Estimates, from a fitted model

# ML-estimated lowest direct gap [eV]; ML-estimated static dielectric constant; ML-estimated band gap [electronvolts]; ML-estimated formation enthalpy [eV/atom]
ZnAl1.83B0.17O4: 6.5 8 6.3 -3.02
Cu<sub>3</sub>Se<sub>2</sub>Cl<sub>2</sub>: 1.3 10 1.3 -0.47
Na<sub>5</sub>Fe<sub>3</sub>Sn<sub>9</sub>GeAs<sub>12</sub>: 0.60 24 0.58 -0.28
Co<sub>3</sub>Ga<sub>2</sub>Se<sub>2</sub>: 0.49 26 0.60 -0.40
HoSi2AgSe2S4: 2.8 11 2.4 -1.07
Sr<sub>2</sub>CaAgSbSe<sub>5</sub>: 1.8 24 1.5 -1.39
Cd0.4Zn0.6O (Fm-3m): 3.1 20 3.1 -1.56
CsSn<sub>2</sub>I<sub>5</sub>: 2.3 21 2.4 -0.82
In<sub>1.93</sub>Fe<sub>0.07</sub>O<sub>3</sub>: 2.9 12 3.2 -1.88
HgAg2CeK4P4: 1.2 14 1.1 -0.63
Ca<sub>2</sub>LaVO<sub>6</sub>: 4.3 14 3.2 -3.26
Gd3Hf3Zr3ClO16: 5.2 25 4.8 -3.73
Cs<sub>2</sub>AgBiBr<sub>4.01</sub>I<sub>1.99</sub>: 2.4 13 2.2 -1.17
Ge0.29Sn0.71S: 1.4 27 1.3 -0.50
Fe0.5V1.5O3: 1.2 19 0.8 -2.37
SrTmAgSe<sub>3</sub>: 2.4 14 2.2 -1.68